Approximate values: calculated results with some random noise added.

Within the approximate r2SCAN approximation, the E(3+/2+) - E_VBM for the La_Al–V_O center in α-Al₂O₃ (remark: a lower state of La_Al–v_O(+3) may be missing) takes the value -0.74 eV.
The approximate PBE0 prediction for the E(0/1−) - E_VBM of the W_Hf–V_O center in monoclinic HfO₂ is 4.93 eV.
Density functional theory with approximate HSE06 puts the E(0/1−) - E_VBM for Sr on Hf's site next to Y on Zr's site in HfZrO4 (Pc, an ordered alloy) (remark: the host may rearrange around Sr_Hf–Y_Zr(0)) at 1.27 eV.
Next is N on O's site next to a vacancy of O in HfSiO4 (I41/amd) (remark: the host may rearrange around N_O–v_O(+7); N_O–v_O(+7) may not be converged; the host may rearrange around N_O–v_O(+6); N_O–v_O(+6) may not be converged), where approximate HSE06 puts the E(7+/6+) - E_VBM at 0.45 eV.
The approximate HSE06 functional places the E(4+/2+) - E_VBM for the S_O–W_Hf center in monoclinic HfO₂ (P2₁/c) (remark: a level of S_O–W_Hf may be missing) at about 1.9 eV.
If you need the E(2+/1+) - E_VBM for the Ba_Hf–W_Hf center in monoclinic HfO₂ (remark: the host may rearrange around Ba_Hf–W_Hf(+2)), approximate PBE0 gives 0.9 eV.
Estimated E(5+/4+) - E_VBM for the Ge_Y–N_O center in C-type Y₂O₃ (remark: Ge_Y–N_O(+5) may not be converged) (approximate r2SCAN): -0.55 eV.
For reference, the approximate r2SCAN E(2+/0) - E_VBM for the N_O–Zr_In center in cubic In₂O₃ is 0.3 eV.
The short answer is that the approximate HSE06 E(4+/2+) - E_VBM for Fe on Ga's site next to S on O's site in beta-Ga2O3 (C2/m) (remark: Fe_Ga–S_O(+4) may not be converged) is about 1.61 eV.
